# ML estimates for possibly hypothetical materials (not simulated directly)

1. Y7Al13 (P-3m1), (11-20) surface: ML-r2SCAN meta-GGA surface energy γ 1.34 J m⁻²
2. Zn17AlMn2Y7 (P-6): ML-r2SCAN meta-GGA resistivity ρ at 300 K 83 μΩ cm
3. EuSeO4 (Cmcm), (110) surface: ML-RPBE ΔE_O (RPBE) 2.33 eV
4. Fm-3m SrSe (100) covered by Pnma TiB (001): ML-r2SCAN+rVV10 (remark: this method failed a lab check) interfacial work of separation 1.16 J m⁻²
5. amorphous SiO2/HfO2 with an oxide layer of 75% Ge and 25% Ba: ML-r2SCAN meta-GGA (remark: a learned potential made the glass; this method failed a lab check; the HfO2 is largely crystalline) ΔVth -0.517 V
6. SrSmGaO4 (P21/c): ML-r2SCAN meta-GGA (remark: 4f levels left out) predicted energy band gap 4.32 eV
7. Pm-3m FeRh (110) on R3m MoS2 (0001): ML-r2SCAN+rVV10 with HSE06 band edges (remark: this method failed a lab check) n-type Schottky barrier height 0.60 eV
8. Hg16Zn21Sb2S37 (P1): ML-r2SCAN+U (remark: without LO-TO splitting) highest Γ-point phonon frequency 343 cm⁻¹
9. CoPbSiO4 (P2_1), Co/Pb site exchange, charge: 0: ML-r2SCAN+U formation energy of a pair of neighbouring anti-site defects 1.86 eV
10. GaGdRb2Si4O12 (C2/c): ML-HSE06, on the structure from r2SCAN+U ε_inf 2.62
11. Yb3Ti3Ga2Te2P3S5 (Pm): ML-r2SCAN meta-GGA formation energy from the elements -1.36 eV/atom
12. amorphous Ge27Te61Se12: ML-r2SCAN meta-GGA (remark: a learned potential made the glass) static relative permittivity εr 23.1
13. Sc4P3Se (P6_3/mmc): ML-r2SCAN meta-GGA predicted energy band gap 0.00 eV
14. Ga4HgSe8 (R-3m): ML-r2SCAN+rVV10 (remark: without LO-TO splitting) highest Γ-point phonon frequency 260 cm⁻¹
15. Au2Pd16NiY3 (Cmmm): ML-PBEsol + SOC resistivity ρ at 300 K 22.9 μΩ cm
16. IrAgS2 (P2/c), point defect Mn_Ir: ML-r2SCAN+rVV10 with HSE06 band edges (remark: further charges may be stable) (0/-1) charge transition level above the VBM 0.74 eV